A fitted model's guesses for possibly hypothetical materials.

crystal  space group  theory  spin-splitting energy ΔE (VB) [meV]
O11H7In  P2_1  ML-r2SCAN+SOC  0.17
CsCu3H8  Pmmn  ML-r2SCAN+SOC  0.00